Rough figures, taken from calculations and perturbed at random

Task: estimate the approximate HSE06 result for the Sn_In-V_O complex in c-In2O3.
Answer: CBM-referenced depth of ε(+3/+1) 1.27 eV

Task: estimate the approximate HSE06 result for a nearest-neighbor pair of Zn substituting for Al and substitutional C on the O sublattice in α-Al2O3 (R-3c) (remark: C_O–Zn_Al(+5) may not be converged; C_O–Zn_Al(+3) has rearranged away from the named sites; the host may rearrange around C_O–Zn_Al(+5)).
Answer: ε(+5/+3) measured down from the conduction band edge 7.1 eV

Task: estimate the approximate HSE06 result for Sr substituting for Hf and the F_O substitutional defect on neighbouring sites in polar orthorhombic HfO2.
Answer: -1/-3 transition level relative to the CBM (downward) 0.56 eV

Q: What does approximate HSE06 give for C on Si's site next to C on Si's site in 4H-SiC (P63mc)?
A: The E_C − ε(+2/+1) is 2.77 eV.

Task: estimate the approximate HSE06 result for Si substituting for Ga beside Mg in place of one Ga atom in beta-Ga2O3 (C2/m).
Answer: E_C − ε(+1/0) 3.41 eV

Q: What does approximate HSE06 give for the Sn_In-F_i pair in crystalline InGaZnO4, with Ga and Zn ordered in rows (remark: Sn_In–F_i(+2) can rearrange into a lower defect; Sn_In–F_i(+1) is lower with its parts further apart; the host may rearrange around Sn_In–F_i(+1); Sn_In–F_i can rearrange into a lower defect)?
A: The transition level below conduction band (+2/+1) is 2.63 eV.

Task: estimate the approximate HSE06 result for C on the B sublattice and the S_N substitutional defect side by side in cubic BN (remark: C_B–S_N(0) can rearrange into a lower defect; C_B–S_N(-2) can rearrange into a lower defect; C_B–S_N(-2) has rearranged away from the named sites; C_B–S_N can rearrange into a lower defect).
Answer: charge transition level (0/-2) below the conduction band minimum -0.36 eV

Task: estimate the approximate HSE06 result for a vacancy left by a missing O atom adjacent to Al occupying one Hf site in HfZrO4 (Pc) (an ordered alloy).
Answer: transition level below conduction band (+1/0) 1.26 eV

Task: estimate the approximate HSE06 result for a N interstitial beside a H atom at an interstitial site in w-AlN.
Answer: ε(0/-2) measured down from the conduction band edge 1.23 eV

Q: What does approximate HSE06 give for substitutional Mg on the Si sublattice paired with S replacing an O atom in α-quartz SiO2?
A: The transition level below conduction band (0/-1) is 3.71 eV.

Q: What does approximate HSE06 give for Re on W's site in bulk 2H-WS2 (remark: the donor level of Re_W is probably too deep)?
A: The CBM-referenced depth of ε(0/-1) is -0.25 eV.

Q: What does approximate HSE06 give for a vacancy on the O sublattice paired with substitutional Al on the Ti site at nearest-neighbour distance in rutile TiO2 (P42/mnm) (remark: sensitive to the host's soft mode)?
A: The energy of the +2/+1 transition below the conduction band bottom is 3.49 eV.